# Surrogate-model predictions for materials that may not exist (not calculations)

Calculations on the In0.125Al0.25Ga0.625Sb/In0.375Al0.625Sb heterojunction, strained to InP (001) with ML-HSE06 + SOC (remark: this method failed a lab check) yield a hole barrier from the first layer into the second of 0.11 eV.

With ML-r2SCAN+rVV10, we obtain for amorphous Ga0.52Zn0.3In0.18O1.35 (remark: a learned potential made the glass) a formation energy of -1.84 eV/atom.

Calculations on orthorhombic NpI2Cl2 in Cmmm, orthorhombic with ML-r2SCAN+rVV10 yield a formation energy of -1.60 eV per atom.

Calculations on Pd2Si on In2AsP(110) with ML-r²SCAN yield an interface energy of 0.81 J/m².

Calculations on Ca8ScInSb2 in Fmm2 with ML-r²SCAN yield a plasma frequency of 1.49 eV.

With ML-r2SCAN+rVV10, we obtain for CrH20C29N2O11 in P-31c an electron effective mass of 10.0 electron masses.

With ML-r2SCAN+rVV10 with HSE06 band edges, we obtain for 1L PdSe2 in contact with Au (111) (remark: this method failed a lab check) an electron barrier of 0.87 eV.

With an ML model of the study of adsorption in HSE06 (starting from r2SCAN's structures), we obtain for the (110) facet of orthorhombic SrY3Se4 in Cmmm, orthorhombic an adsorption energy of OH by HSE06 of -2.24 eV.

With ML-r2SCANh, we obtain for NaMoO2(AsO4) in Pca21 a formation energy of -1.85 eV per atom.

Calculations on rhombohedral KCaTaWO6 in R-3m, rhombohedral with ML-r²SCAN yield a shear modulus of 97 GPa.

Calculations on amorphous La0.42Ti0.31Y0.27O0.97N0.46 with ML-r2SCAN+rVV10 (remark: a learned potential made the glass) yield a formation energy of -3.00 eV/atom.

With ML-r²SCAN, we obtain for orthorhombic VMn2B4 in Immm, orthorhombic a plasma frequency of 4.03 eV.

Calculations on triclinic Cs2RbHf2Sn2I14Br in P-1, triclinic with ML-r2SCAN+rVV10 yield an electron effective mass of 1.80 electron masses.

Calculations on Ta2AlC on InAlAs2(001) with ML-r²SCAN yield an interface energy of 0.84 J/m².

Calculations on PdPt2 in P63/mmc with ML-r²SCAN yield a plasma frequency of 6.80 eV.

Calculations on the In0.875Ga0.125As0.125P0.875/In0.75Ga0.25As0.875P0.125 heterojunction, strained to InP (110) with ML-HSE06 + SOC (remark: this method failed a lab check) yield a hole barrier from the first layer into the second of -0.39 eV.

With ML-PBEsol, we obtain for the (311) surface of TiCu4Po4 in P-43m an ionization energy of 4.44 eV.

With ML-r²SCAN, we obtain for amorphous Ta2O5-Nb2O5-La2O3-Y2O3 (32 mol% Nb2O5, 10 mol% La2O3 and 4 mol% Y2O3, balance Ta2O5) (remark: a learned potential made the glass) a static dielectric constant of 20.3.

Calculations on La2CoAlO6 in R-3 with ML-r2SCANh (remark: without LO-TO splitting) yield a highest zone-center phonon of 765 cm⁻¹.

Calculations on orthorhombic CaTe7Nb8O28 in Pbam, orthorhombic with ML-r2SCANh yield an estimated band gap of 1.02 eV.

Calculations on orthorhombic BaSr8Hg7O16 in Pna2_1, orthorhombic with ML-r²SCAN (remark: without LO-TO splitting) yield a highest zone-center phonon of 628 cm⁻¹.

Calculations on R-3m NaInS2(10-14) on P63mc PbI2(0001) [4H polytype] with ML-r2SCAN+rVV10 (remark: this method failed a lab check) yield a work of separation of 0.24 J/m².

Calculations on interstitial Fe in triclinic CuGe12Si16P3 in P1, triclinic with an ML model of the study of a defect (r2SCAN, against HSE06's band edges) (remark: further charges may be stable) yield a defect's formation energy in mid-gap, under the growth that favours it of 2.42 eV.

Calculations on Y3AgGeS7 in P63 (at 300 K) with ML-r²SCAN yield an isotopically pure lattice thermal conductivity of 1.61 W/(m K).